ML estimates for materials that may not exist:

BeZn₃Se₄ [P4̄3m], Li_Be, defect formation energy minimized over growth conditions
functional: ML-r2SCAN with HSE06 band edges
remark: further charges may be stable
formation energy for E_F in the middle of the band gap: -0.30 eV

La2MgPdO6 [P21/c], Pd on La's site, in the growth that favours it most
functional: ML-r2SCAN with HSE06 band edges
remark: further charges may be stable
formation energy for E_F in the middle of the band gap: 2.46 eV

MgCdBe2Se4 [I-42m], Mg vacancy, in the growth that favours it most
functional: ML-r2SCAN+rVV10 with HSE06 band edges
remark: further charges may be stable
formation energy for E_F in the middle of the band gap: 0.74 eV

Al₁₁S₁₅N [P1], V_S, defect formation energy minimized over growth conditions
functional: ML-r2SCAN with HSE06 band edges
remark: further charges may be stable
formation energy for E_F in the middle of the band gap: 1.24 eV

Lu6Ge4O17 [P2/c], Br on O's site, in the growth that favours it most
functional: ML-r2SCAN with HSE06 band edges
remark: further charges may be stable
formation energy for E_F in the middle of the band gap: 1.49 eV

Mo₂YSbO₉ [C2/c], P_O, defect formation energy minimized over growth conditions
functional: ML-r2SCAN with HSE06 band edges
remark: further charges may be stable
formation energy for E_F in the middle of the band gap: 4.94 eV

BaAs2O6 [P-31m], interstitial As, in the growth that favours it most
functional: ML-r2SCAN with HSE06 band edges
remark: further charges may be stable
formation energy for E_F in the middle of the band gap: 3.59 eV

cadmium silicon phosphide (CdSiP₂) [I4̄2d], Li_Cd, defect formation energy minimized over growth conditions
functional: ML-r2SCAN with HSE06 band edges
remark: further charges may be stable
formation energy for E_F in the middle of the band gap: 0.21 eV

MgBe2Te2Se [P3m1], interstitial H
functional: an ML model of the study of a defect (r2SCAN+rVV10, against HSE06's band edges)
remark: further charges may be stable
mid-gap defect formation energy in the most favourable chemical-potential limit: 1.28 eV

iridium triphosphide (IrP₃) [Im3̄], Te_P, defect formation energy minimized over growth conditions
functional: ML-r2SCAN with HSE06 band edges
remark: further charges may be stable
formation energy for E_F in the middle of the band gap: 1.71 eV

MoBi₆O₁₂ [R3̄], Laᵢ
functional: an ML model of the study of a defect (r2SCAN, against HSE06's band edges, with one trapped carrier's self-interaction removed)
remark: further charges may be stable
mid-gap defect formation energy in the most favourable chemical-potential limit: 1.69 eV

PrLiO₂ [P2₁/c], Tm_Pr, defect formation energy minimized over growth conditions
functional: ML-r2SCAN with HSE06 band edges
remark: further charges may be stable
formation energy for E_F in the middle of the band gap: 0.46 eV